Ba8InGe7As8Ir16 (Pmma)
functional: ML-r2SCAN meta-GGA
Pugh's ductility index (B/G): 2.01

Co2OBr3 (Imma)
functional: ML-r2SCAN+U
Pugh's ductility index (B/G): 2.05

tetragonal SnCo6Cr (No. 123)
functional: ML-r2SCAN meta-GGA
Pugh's ductility index (B/G): 2.01

rhombohedral Ga9Mn2Ba (No. 160)
functional: ML-r2SCAN meta-GGA
Pugh's ductility index (B/G): 1.60

Zr2TiAu (P21/m)
functional: ML-r2SCAN meta-GGA
Pugh's ductility index (B/G): 2.82

rhombohedral Pt29GaMn7Ba (No. 160)
functional: ML-r2SCAN meta-GGA
Pugh's ductility index (B/G): 2.76

monoclinic AgNiHf2 (No. 11)
functional: ML-r2SCAN meta-GGA
Pugh's ductility index (B/G): 3.22

tetragonal MoInFeO6 (No. 102)
functional: ML-r2SCAN+U
Pugh's ductility index (B/G): 2.38

cubic Ir3Y4 (No. 220)
functional: ML-r2SCAN meta-GGA
Pugh's ductility index (B/G): 3.27

orthorhombic PtSr2Ba3 (No. 71)
functional: ML-r2SCAN meta-GGA
Pugh's ductility index (B/G): 1.76

hexagonal V4Sb4Rh21Au3 (No. 189)
functional: ML-r2SCAN meta-GGA
Pugh's ductility index (B/G): 2.82

tetragonal MgTmGe (No. 139)
functional: ML-r2SCAN meta-GGA
Pugh's ductility index (B/G): 1.32

tetragonal WPr2N2 (No. 136)
functional: ML-r2SCAN meta-GGA
Pugh's ductility index (B/G): 1.89

tetragonal La4BaSe5 (No. 139)
functional: ML-r2SCAN+rVV10
Pugh's ductility index (B/G): 2.07

Y2Tl16Hg7Te20Pt3 (P-421m)
functional: ML-r2SCAN+rVV10
Pugh's ductility index (B/G): 2.50

orthorhombic strontium uranate (No. 57)
functional: ML-r2SCAN meta-GGA
Pugh's ductility index (B/G): 2.33